Estimates, from a fitted model

# ML-estimated E_g [eV]; ML-estimated volume per atom [Å³]; ML-estimated Hill shear modulus [gigapascals]; ML-estimated room-temperature thermal conductivity [W/(m K)]; ML-estimated static dielectric constant
CaTi0.96Zr0.04O3 [Pnma, orthorhombic] | 3.33 11.27 105 3.44 241
Zn0.53Mn0.47SeO3 | 4.16 13.87 25.0 1.73 9.1
Bi3BTe0.95W0.05O9 | 2.76 13.96 33.0 1.31 28.2
AlSm4FeS9 | 1.42 21.4 29.9 1.14 16.4
Ag0.85Na0.15GaSe2 | 1.83 24.3 16.2 0.63 10.2
CsZn2BBr2O3 | 5.95 24.0 12.2 1.72 5.00
SrBiFO2 | 3.44 16.86 28.3 1.55 16.7
CaAl1.9Ga0.1S4 | 4.59 21.9 26.2 2.18 9.8
Rb4B8.8Ga0.2S9 | 2.93 22.2 11.9 2.40 6.5
Er3Tm3V6H2O25 | 3.33 12.64 49.2 3.02 11.5
YNbN2O | 1.87 12.31 97 4.25 54
Tb4Y3Ag3S12 | 2.17 22.4 30.4 1.10 15.7
Ag2P2CuO7 | 2.39 12.35 20.4 1.58 8.1
Na2Hg3Se4 [Ibam] | 1.57 26.0 12.6 0.482 17.4
TKP (K3PO4) [Cccm, orthorhombic] | 6.20 16.40 17.1 1.66 6.8
Tb(GaS2)3 | 2.73 21.4 27.2 1.20 13.2
K4Lu3.6Ca0.4Br19 | 4.52 34.8 6.4 0.74 6.8
Cs2LaSbS2O2 | 3.12 27.7 14.3 0.80 14.1
AlSb0.6As0.4 | 1.65 26.2 35.7 21.7 11.3
B(AgS)3 | 2.27 18.95 8.4 0.485 11.6
Be3Cd6Ga4Sn4S19 | 2.56 22.1 23.0 1.07 13.3
RbAuCl3 | 1.70 29.3 7.1 0.79 11.2
RbCeS1.98O0.02 | 2.52 29.9 21.7 1.54 10.7
Al2SnO4 [I41/a] | 4.04 13.29 41.3 4.04 11.9
Ag6GeMoSe8 | 1.08 24.4 12.1 0.354 11.1
In2Hg2Sb2S3 | 0.99 26.4 14.5 0.99 22.7
BAgTeS | 2.52 19.81 22.6 1.36 9.8
Sc0.92La0.08CuCa0.05O2 | 3.85 13.17 47.2 3.94 12.8
Bi3YSO5 | 1.79 16.87 37.1 1.19 65
ScVGe2O8 | 3.40 11.29 58 4.40 13.6
Ag2MoO3.4Se0.6 | 2.36 15.75 14.5 0.59 9.2
bismuth selenide chloride (BiSeCl) | 1.52 27.4 12.7 0.98 37.4